Surrogate-model predictions

* monoclinic HfO₂ [P2₁/c, no. 14], Se atom occupying an O lattice site next to the O self-interstitial (Se_{O}–Oᵢ): surrogate hybrid DFT (HSE06) binding energy (positive if they attract) (Se_O(+2) + O_i(0) → Se_O–O_i(+2)) 2.79 eV